Rough figures, taken from calculations and perturbed at random

[approximate HSE06] hafnon (HfSiO4), nearest-neighbour configuration of one H atom in an interstitial position and the B-on-Si substitution: transition level below conduction band (+1/0) = 6.6 eV